Surrogate-model predictions

Ta2Se3(10-1)/Co2MnAl(110) junction / ML-estimated r2SCAN+rVV10 / work of separation per unit area 1.35 J/m2
LaRu2(110)/RuO2(101) junction / ML-estimated r2SCAN+rVV10 / work of separation per unit area 3.36 J/m2
YP(100)/Os(0001) junction / ML-estimated r2SCAN+rVV10 / work of separation per unit area 2.7 J/m2
SnO2(110)/RbDyS2(0001) junction / ML-estimated r2SCAN+rVV10 / work of separation per unit area 0.44 J/m2
ilmenite-type CaSnO3(10-14)/CaP(10-10) junction / ML-estimated r2SCAN+rVV10 / work of separation per unit area 1.29 J/m2
AuSn(10-11)/Ti4O5(001) junction / ML-estimated r2SCAN+rVV10 / work of separation per unit area 1.43 J/m2
TiAl(101) on BN(110) (zinc blende structure) / ML-estimated r2SCAN+rVV10 (remark: this method failed its lab check) / interface separation energy 2.31 J/m2
Pm-3m NiAl(110) on Fd-3m Fe3O4(110) / ML-estimated r2SCAN+rVV10 / work of separation per unit area 2.54 J/m2
LaGa2(0001)/Ni3P(101) junction / ML-estimated r2SCAN+rVV10 / work of separation per unit area 2.71 J/m2
Mo3Al2C(100)/Ag2O(110) junction / ML-estimated r2SCAN+rVV10 (remark: this method failed a lab check: work of separation) / work of separation per unit area 3.46 J/m2
Nb3Au(100)/NbGe2(10-10) junction / ML-estimated r2SCAN+rVV10 / work of separation per unit area 4.04 J/m2
Sr3BiN(110)/cubic C(100) junction / ML-estimated r2SCAN+rVV10 / work of separation per unit area 1.38 J/m2
CaTiO3(100)/Ba3SiO5(112) junction / ML-estimated r2SCAN+rVV10 / work of separation per unit area 0.65 J/m2
Nb2B3(010)/BaS3(001) junction / ML-estimated r2SCAN+rVV10 (remark: this method failed a lab check: work of separation) / work of separation per unit area 2.94 J/m2
Na(110) on top of FeSi-structured CoSi(001) / ML-estimated r2SCAN+rVV10 (remark: this method has passed no lab check, and failed one on pairs that react) / interface separation energy 1.4 J/m2
CrO2(101)/PdGe(101) junction / ML-estimated r2SCAN+rVV10 / work of separation per unit area 1.53 J/m2
VB(001)/Ni2Ge(101) junction / ML-estimated r2SCAN+rVV10 / work of separation per unit area 4.62 J/m2
Pm-3m LaSn3(111) on R-3m Pt3Te4(0001) / ML-estimated r2SCAN+rVV10 / work of separation per unit area 0.98 J/m2
hexagonal MoTe2(0001)/RbCaF3(100) junction / ML-estimated r2SCAN+rVV10 / work of separation per unit area 0.24 J/m2
SrO(100)/SrCO3(101) junction / ML-estimated r2SCAN+rVV10 / work of separation per unit area 0.66 J/m2
I4/mcm Mo5Ge3(100) on P42/nmc ZrO2(001) / ML-estimated r2SCAN+rVV10 (remark: this method failed a lab check: work of separation) / work of separation per unit area 1.52 J/m2
Zr(0001) on top of Sc-ended aluminium diboride-structured ScB2(0001) / ML-estimated r2SCAN+rVV10 (remark: this method has passed no lab check, and failed one on pairs that react) / interface separation energy 3.08 J/m2
Pm-3m YbIn(110) on Ia-3 Lu2O3(110) / ML-estimated r2SCAN+rVV10 (remark: this method failed a lab check: work of separation) / work of separation per unit area 2.05 J/m2
Ta2Si(211)/c-BN(100) junction / ML-estimated r2SCAN+rVV10 (remark: this method failed a lab check: work of separation) / work of separation per unit area 3.22 J/m2
β-W(110)/MnSb(10-10) junction / ML-estimated r2SCAN+rVV10 / work of separation per unit area 3.3 J/m2
Al3Sc(111) on top of V-ended cubic perovskite-structured SrVO3(001) / ML-estimated r2SCAN+rVV10 (remark: this method has passed no lab check, and failed one on pairs that react) / interface separation energy 1.94 J/m2
ScAlN2(010) [wurtzite (10-10)]/YOF(0001) junction / ML-estimated r2SCAN+rVV10 / work of separation per unit area 1.04 J/m2
SrMg2N2(0001)/hexagonal GaN(10-10) junction / ML-estimated r2SCAN+rVV10 / work of separation per unit area 1.64 J/m2
Al3Sc(111) on top of K-ended cubic perovskite-structured KMgF3(001) / ML-estimated r2SCAN+rVV10 (remark: this method failed a lab check: a work of adhesion's change between two substrates) / interface separation energy 0.32 J/m2
Zr5Ge3(10-10)/Li(110) junction / ML-estimated r2SCAN+rVV10 / work of separation per unit area 1.92 J/m2
Co2MnSi(111)/BaSiF6(11-20) junction / ML-estimated r2SCAN+rVV10 (remark: this method failed a lab check: work of separation) / work of separation per unit area 0.51 J/m2
Hf(0001)/CaO2(001) junction / ML-estimated r2SCAN+rVV10 (remark: this method failed a lab check: work of separation) / work of separation per unit area 9.77 J/m2